{"compound": "GaN(0001) contacted by ScH2", "method": "ML-r2SCAN with HSE06 band edges", "remark": "this method failed a lab check", "Schottky barrier Φ_n [eV]": 0.62}
{"compound": "amorphous Ge75Sn14Hf11 oxide", "method": "ML-r2SCAN+rVV10", "remark": "a learned potential made the glass", "mass density [g/cm^3]": 4.68}
{"compound": "LaB3N4", "space_group": "Cm, no. 8", "system": "N self-interstitial (N_i)", "method": "ML-hybrid DFT (HSE06)", "remark": "further charges may be stable", "(-/0) defect level above the top of the valence band [eV]": 1.44}
{"compound": "Li2P2S6", "space_group": "C2/m, no. 12", "system": "(42-1) slab, from the bulk band edges", "method": "ML-hybrid DFT (HSE06)", "E_vac − E_VBM [eV]": 6.75}
{"compound": "a-SiScAlOxNy (Si:Sc:Al = 69:24:7, O:N = 83:17)", "method": "an ML model of a learned potential", "mass density [g/cm^3]": 2.72}
{"compound": "a-Y0.6Er0.4O1.5/GaAs heterojunction", "method": "ML-r2SCAN with hybrid band edges", "remark": "a learned potential made the glass; this method failed a lab check; 4f levels left out", "E_c(Y0.6Er0.4O1.5) - E_c(GaAs) [eV]": 1.75}
{"compound": "barium platinum silicide Ba2PtSi3", "space_group": "Pmm2, no. 25", "system": "Pt_Si–Si_Pt double antisite, charge: 0", "method": "ML-DFT (r2SCAN)", "site-exchange energy for two neighboring atoms [eV]": 0.69}
{"compound": "In0.8125Ga0.1875As0.3125P0.6875/GaAs interface on InP(001)", "method": "ML-HSE06 with spin–orbit coupling", "remark": "this method failed a lab check", "E_v(In0.8125Ga0.1875As0.3125P0.6875) - E_v(GaAs) [eV]": -0.42}
{"compound": "Zr-Ru-In compound Zr2Ru3In", "space_group": "P4/mmm, no. 123", "method": "ML-DFT (r2SCAN)", "ΔE_f [eV per atom]": -0.55}
{"compound": "a-Si0.48Al0.37Y0.15O1.74", "method": "ML-r2SCAN+rVV10", "remark": "a learned potential made the glass", "formation energy per atom (E_form) [eV per atom]": -3.18}
{"compound": "ScGa on diamond(001)", "method": "ML-r2SCAN with HSE06 band edges", "remark": "this method failed a lab check", "Schottky barrier Φ_n [eV]": 3.96}
{"compound": "Cd2ZnTe3", "space_group": "Cc", "system": "Br on Te's site", "method": "ML-r2SCAN+rVV10 with HSE06 band edges", "remark": "further charges may be stable", "(-/0) defect level above the top of the valence band [eV]": 1.77}
{"compound": "In0.9375Ga0.0625As/In0.8125Al0.1875As0.8125Sb0.1875 on In0.27Ga0.73As(001)", "method": "ML-HSE06 with spin–orbit coupling", "remark": "this method failed a lab check", "E_c(In0.8125Al0.1875As0.8125Sb0.1875) - E_c(In0.9375Ga0.0625As) [eV]": 0.31}
{"compound": "a-In0.45Ga0.45Nb0.1O1.6", "method": "ML-r2SCAN+rVV10", "remark": "a learned potential made the glass", "mass density [g/cm^3]": 5.98}
{"compound": "Cr7Sn4", "space_group": "C2/m", "method": "ML-r2SCAN+rVV10", "predicted bandgap [eV]": 0.00}
{"compound": "GeSe monolayer supported on Ta2Se", "method": "ML-r2SCAN+rVV10 with HSE06 band edges", "remark": "this method failed a lab check", "Schottky barrier Φ_n [eV]": 0.68}
{"compound": "a-SiBPbOxNy (Si:B:Pb = 44:43:13, O:N = 74:26)", "method": "ML-r2SCAN+rVV10", "remark": "a learned potential made the glass", "formation energy per atom (E_form) [eV per atom]": -2.15}
{"compound": "Ac2PH2I", "space_group": "P-3m1, no. 164", "method": "ML-r2SCAN+rVV10", "predicted bandgap [eV]": 1.87}
{"compound": "Si dissolved in Ni at 450 K", "method": "ML-DFT (r2SCAN)", "free energy of grain boundary segregation [eV]": -0.42}
{"compound": "calcium plutonium bromide CaPuBr6", "space_group": "R-3, no. 148", "method": "ML-r2SCAN+rVV10", "m_h [m0]": 3.9}
{"compound": "Ag3Si3Al", "space_group": "P6_3/m, no. 176", "method": "ML-DFT (r2SCAN)", "ΔE_f [eV per atom]": 0.17}
{"compound": "Fe6SeO12", "space_group": "R-3, no. 148", "system": "(10-14) slab, from the bulk band edges", "method": "ML-hybrid DFT (HSE06)", "E_vac − E_VBM [eV]": 7.81}
{"compound": "F-43m BeS(100) on Pmc21 AlInN2(100) [wurtzite (11-20)]", "method": "ML-r2SCAN+rVV10 with HSE06 band edges", "E_v(BeS) - E_v(AlInN2) [eV]": -0.28}
{"compound": "cadmium thorium molybdenum oxide CdThMo3O12", "space_group": "Pmn2_1, no. 31", "system": "neutral O vacancy defect (Vac_O), at the O-rich extreme", "method": "ML-r2SCAN+U", "ΔE_f [eV]": 4.24}
{"compound": "a-Ge47Sb29Se24", "method": "ML-DFT (r2SCAN)", "remark": "a learned potential made the glass", "static dielectric constant ε_0": 28.9}
{"compound": "AcP2S6", "space_group": "P4_2/m, no. 84", "method": "ML-r2SCAN+rVV10", "CBM effective mass [m0]": 1.89}
{"compound": "ZnO/Ga0.75Al0.25N interface on ZnO(10−10)", "method": "ML-HSE06 with spin–orbit coupling", "remark": "this method failed a lab check", "E_v(ZnO) - E_v(Al0.25Ga0.75N) [eV]": 0.14}
{"compound": "beryllium aluminum boride BeAlB", "space_group": "P-6m2, no. 187", "method": "ML-DFT (r2SCAN)", "predicted bandgap [eV]": 0.00}
{"compound": "TaOF3", "space_group": "Cmc2_1, no. 36", "method": "ML-r2SCAN+rVV10", "remark": "without LO-TO splitting", "highest Γ-point phonon frequency [cm-1]": 952}
{"compound": "LiMn3Ge2Te6", "space_group": "C2/m", "system": "(001) surface", "method": "ML-DFT (r2SCAN)", "workfunction [eV]": 4.24}
{"compound": "Na3YF6", "space_group": "R3", "method": "ML-DD-r2SCANH with spin-orbit coupling", "predicted bandgap [eV]": 11.26}
{"compound": "InAlP2(001) contacted by TiS", "method": "ML-DFT (r2SCAN)", "interfacial energy [J m-2]": 0.61}